These calculated values have been blurred a little, so none is exact

Q: What does approximate HSE06 give for La_Hf-Cuᵢ in baddeleyite-type hafnium oxide?
A: The pair binding energy (positive means attraction) for (La_Hf–Cuᵢ) (q = 0) formed from La_Hf (q = -1) + Cuᵢ (q = +1) is 0.48 eV.